interface of AlP0.125Sb0.875 with In0.1875Al0.0625Ga0.75As0.75Sb0.25, strained to InP (001) by ML-HSE06 + SOC (remark: this method failed a lab check) → valence band offset ΔEv (positive if lower in In0.1875Al0.0625Ga0.75As0.75Sb0.25) 0.06 eV
interface of In0.3125Ga0.6875As with Al0.875Ga0.125As0.9375P0.0625, strained to AlP0.625Sb0.375 (001) by ML-HSE06 + SOC (remark: this method failed a lab check) → valence band offset ΔEv (positive if lower in Al0.875Ga0.125As0.9375P0.0625) 0.54 eV
interface of Ge with In0.375Al0.625As0.875Sb0.125, strained to In0.375Ga0.625As (001) by ML-HSE06 + SOC (remark: this method failed a lab check) → valence band offset ΔEv (positive if lower in In0.375Al0.625As0.875Sb0.125) 0.73 eV
interface of In0.5Ga0.5As with In0.8125Al0.1875As, strained to AlP0.3125Sb0.6875 (110) by ML-HSE06 + SOC (remark: this method failed a lab check) → valence band offset ΔEv (positive if lower in In0.8125Al0.1875As) 0.07 eV
In0.75Ga0.25As0.4375P0.5625/AlAs on InAs(001) by ML-HSE06 + SOC (remark: this method failed a lab check) → valence band offset ΔEv (positive if lower in AlAs) 0.15 eV
interface of InP with Al0.5Ga0.5As0.375Sb0.625, strained to InP (001) by ML-HSE06 + SOC (remark: this method failed a lab check) → valence band offset ΔEv (positive if lower in Al0.5Ga0.5As0.375Sb0.625) -0.77 eV
interface of Hg0.125Cd0.875Te with Hg0.4375Mg0.5625Te, strained to Cd0.3125Mg0.6875S0.1875Te0.8125 (001) by ML-HSE06 + SOC (remark: this method failed a lab check) → valence band offset ΔEv (positive if lower in Hg0.4375Mg0.5625Te) 0.23 eV
interface of Al0.9375Ga0.0625As0.375P0.625 with In0.1875Al0.125Ga0.6875P, strained to GaAs (110) by ML-HSE06 + SOC (remark: this method failed a lab check) → valence band offset ΔEv (positive if lower in In0.1875Al0.125Ga0.6875P) -0.27 eV
Zn0.875Cd0.0625Mg0.0625S/Al0.375Ga0.625As0.25P0.75 on GaAs(001) by ML-HSE06 + SOC (remark: this method failed a lab check) → valence band offset ΔEv (positive if lower in Al0.375Ga0.625As0.25P0.75) -1.05 eV
In0.25Ga0.75As0.3125P0.6875/Al0.8125Ga0.1875As on GaAs(001) by ML-HSE06 + SOC (remark: this method failed a lab check) → valence band offset ΔEv (positive if lower in Al0.8125Ga0.1875As) 0.19 eV
interface of In0.8125Ga0.1875As with In0.375Al0.5Ga0.125As, strained to InP (001) by ML-HSE06 + SOC (remark: this method failed a lab check) → valence band offset ΔEv (positive if lower in In0.375Al0.5Ga0.125As) 0.31 eV
interface of Al0.375Ga0.625As0.5625Sb0.4375 with In0.4375Al0.5625As0.5P0.5, strained to GaSb (001) by ML-HSE06 + SOC (remark: this method failed a lab check) → valence band offset ΔEv (positive if lower in In0.4375Al0.5625As0.5P0.5) 0.51 eV
interface of In0.8125Ga0.1875As with In0.25Ga0.75As0.875Sb0.125, strained to InP (001) by ML-HSE06 + SOC (remark: this method failed a lab check) → valence band offset ΔEv (positive if lower in In0.25Ga0.75As0.875Sb0.125) -0.09 eV
interface of In0.1875Al0.5Ga0.3125N with Al0.25Ga0.75N, strained to In0.0625Al0.9375N (0001) by ML-HSE06 + SOC (remark: this method failed a lab check) → valence band offset ΔEv (positive if lower in Al0.25Ga0.75N) 0.11 eV
interface of GaSb with In0.9375Ga0.0625P, strained to AlAs0.25Sb0.75 (001) by ML-HSE06 + SOC (remark: this method failed a lab check) → valence band offset ΔEv (positive if lower in In0.9375Ga0.0625P) 0.91 eV
interface of Si0.8125Ge0.1875 with Ge0.9375Sn0.0625, strained to Ge (001) by ML-HSE06 + SOC (remark: this method failed a lab check) → valence band offset ΔEv (positive if lower in Ge0.9375Sn0.0625) -0.57 eV